Crystal; Theory; Remark; Schottky barrier height for electrons [eV]
ScAl3 on a Ga2AsSb(001) substrate; ML-r2SCAN with HSE06 band edges; this method failed a lab check; -0.04
SnP3 on CdS(0001); ML-r2SCAN with HSE06 band edges; this method failed a lab check; 0.29
NbO on a BeTe(001) substrate; ML-r2SCAN with HSE06 band edges; this method failed a lab check; 2.15
Rh2Sb on 6H-SiC(000-1); ML-r2SCAN with HSE06 band edges; this method failed a lab check; 0.99
VP4 on a 4H-SiC(000-1) substrate; ML-r2SCAN with HSE06 band edges; this method failed a lab check; 1.15
PtSn4 on a GaP(100) substrate; ML-r2SCAN with HSE06 band edges; this method failed a lab check; 1.27
TiTe on a Ga2AsP(001) substrate; ML-r2SCAN with HSE06 band edges; this method failed a lab check; 1.00
VGe2 on a β-Ga2O3(100) substrate; ML-r2SCAN with HSE06 band edges; this method failed a lab check; 0.61
LaRu2 on a ZnS(001) substrate; ML-r2SCAN with HSE06 band edges; this method failed a lab check; 0.77
NbO on a Si(100) substrate, with segregated Er; ML-r2SCAN with HSE06 band edges; "this method failed a lab check; 4f levels left out"; 0.31
PtTe2 on a CdS(000-1) substrate; ML-r2SCAN with HSE06 band edges; this method failed a lab check; 0.92
Mg on a diamond(100) substrate; ML-r2SCAN with HSE06 band edges; this method failed a lab check; 4.47
LaCu2 on a Si(110) substrate, with segregated Zn; ML-r2SCAN with HSE06 band edges; this method failed a lab check; 0.47
AuIn2 on an AlN(000-1) substrate; ML-r2SCAN with HSE06 band edges; this method failed a lab check; 3.39
Sc3Si5 on a 4H-SiC(0001) substrate; ML-r2SCAN with HSE06 band edges; this method failed a lab check; 1.22
Zr5Ge3 on a GaSb(100) substrate; ML-r2SCAN with HSE06 band edges; this method failed a lab check; 0.45
TiSi2 on a diamond(100) substrate; ML-r2SCAN with HSE06 band edges; this method failed a lab check; 3.80
MoIr on a GaN(0001) substrate; ML-r2SCAN with HSE06 band edges; this method failed a lab check; 1.56
HfMo2 on a CdS(0001) substrate; ML-r2SCAN with HSE06 band edges; this method failed a lab check; -0.24
GdSi2 on a 3C-SiC(110) substrate; ML-r2SCAN with HSE06 band edges; "this method failed a lab check; 4f levels left out"; 0.67
LaPt5 on an AlN(10-10) substrate; ML-r2SCAN with HSE06 band edges; this method failed a lab check; 3.29
Sc5Si3 on a CdSe(10-10) substrate; ML-r2SCAN with HSE06 band edges; this method failed a lab check; -0.31
BeCu on an InAlP2(001) substrate; ML-r2SCAN with HSE06 band edges; this method failed a lab check; 1.10
Hf3Ge2 on Si(001), with segregated Sn; ML-r2SCAN with HSE06 band edges; this method failed a lab check; 0.27